Cu12W (P21/m)
functional: ML-r2SCAN
ρλ product along the best axis: 11.3 ×10⁻¹⁶ Ω m²

Nb2CTeSe (P3m1)
functional: ML-r²SCAN+rVV10
ρλ product along the best axis: 41.4 ×10⁻¹⁶ Ω m²

Si4InZn8 (I4/mmm)
functional: ML-r2SCAN
ρλ product along the best axis: 15.1 ×10⁻¹⁶ Ω m²

Nb3GeP (Cmcm)
functional: ML-r2SCAN
ρλ product along the best axis: 13.6 ×10⁻¹⁶ Ω m²

FeAu6Zn2 (P42/mnm)
functional: ML-r2SCAN
ρλ product along the best axis: 12.8 ×10⁻¹⁶ Ω m²

Ba2Ir3PtGe4 (C2/c)
functional: ML-r2SCAN
ρλ product along the best axis: 15.3 ×10⁻¹⁶ Ω m²

Ti6MnAl2 (P-62m)
functional: ML-r2SCAN
ρλ product along the best axis: 16.5 ×10⁻¹⁶ Ω m²

ZnFe3Rh6 (I4/mmm)
functional: ML-r2SCAN
ρλ product along the best axis: 12.2 ×10⁻¹⁶ Ω m²

Mo11Rh4Al9 (Cmmm)
functional: ML-r2SCAN
ρλ product along the best axis: 12.8 ×10⁻¹⁶ Ω m²

Mg2Al (Pnma)
functional: ML-r2SCAN
ρλ product along the best axis: 10.4 ×10⁻¹⁶ Ω m²

Nb2NiSi2 (C2/m)
functional: ML-r2SCAN
ρλ product along the best axis: 44.1 ×10⁻¹⁶ Ω m²

La2Cu3Si (Pmm2)
functional: ML-r2SCAN
ρλ product along the best axis: 14.8 ×10⁻¹⁶ Ω m²

SrRhBi (C2/m)
functional: ML-r²SCAN+rVV10
ρλ product along the best axis: 20.4 ×10⁻¹⁶ Ω m²

SrRh3Ge2 (Imma)
functional: ML-r2SCAN
ρλ product along the best axis: 8.6 ×10⁻¹⁶ Ω m²

LaRhIn2 (C2/c)
functional: ML-r2SCAN
ρλ product along the best axis: 16.7 ×10⁻¹⁶ Ω m²

CdMnN3 (Cmcm)
functional: ML-r2SCAN
ρλ product along the best axis: 22.1 ×10⁻¹⁶ Ω m²